{"formula": "KLaS₂(101̄4)/Cu₂O(110)", "xc": "ML-r2SCAN+rVV10", "remark": "this method failed a lab check", "work of separation [J/m²]": 1.33}
{"formula": "K(110) on YF₃(111)", "xc": "ML-r2SCAN+rVV10 with HSE06 band edges", "electron barrier [eV]": 2.27}
{"formula": "Sr8Ga8SiAg16Ge7", "sg": "Imm2", "xc": "ML-r2SCAN", "plasma frequency [eV]": 3.18}
{"formula": "SrAg₅(101̄0)/CaIn₂P₂(101̄0)", "xc": "ML-r2SCAN+rVV10", "remark": "this method failed a lab check", "work of separation [J/m²]": 1.14}
{"formula": "(041) Al₆Li₁₂Mg₂Zn surface", "sg": "#63", "xc": "ML-r2SCAN", "work function [eV]": 3.18}
{"formula": "AsCdSeY", "sg": "#156", "xc": "ML-r2SCAN+rVV10", "hole mass [m_e]": 0.47}
{"formula": "CH₆ClN₂NaO₂", "sg": "#31", "xc": "ML-r2SCAN", "remark": "without LO-TO splitting", "highest zone-center phonon frequency [cm⁻¹]": 3770}
{"formula": "TiSe₂/GaS monolayer", "xc": "ML-r2SCAN+rVV10", "unrelaxed work of separation [J/m²]": 0.25}
{"formula": "(001) C₄CaY surface", "sg": "#13", "xc": "ML-r2SCAN", "surface energy [J/m²]": 0.79}
{"formula": "H2SiS3", "sg": "Cmc21", "case": "H migration by the interstitial mechanism, charge: 1, path: the easiest", "xc": "ML-r2SCAN on a learned potential's paths", "migration barrier [eV]": 0.44}
{"formula": "S₆TiY", "sg": "#6", "case": "at 300 K", "xc": "ML-r2SCAN+rVV10", "isotopically pure lattice thermal conductivity [W/(m K)]": 3.6}
{"formula": "amorphous SnSrO₃–GaN interface", "xc": "ML-r2SCAN with hybrid band edges", "remark": "a learned potential made the glass; this method failed a lab check", "electron barrier [eV]": -0.02}